Machine-learning estimates, not calculations

ML-estimated HSE gives a complex of O substituting for N and Ga substituting for N (O_N–Ga_N) in zincblende boron nitride a binding energy (positive if they attract) (Ga_N(-2) + O_N(+1) → Ga_N–O_N(-1)) of 1.97 eV.